Estimates, from a fitted model

Columns: ML-estimated enthalpy of formation ΔH_f [eV/atom]; ML-estimated mean atomic volume [Å³]
Nb3 S6 Si1 (#182), -1.2 18.62
Ho1 Nd1 O7 Si2, -3.6 12.75
Gd1 I4, -1.3 42.7
C1 Ga1 V2, -0.49 11.96
Sr3Si2Ni6, -0.43 18.80
Ba1 Se4 Y2, -2.2 28.4
H6 Li1 O5 Pr1, -1.8 9.13
NaLuF4, -4.0 12.54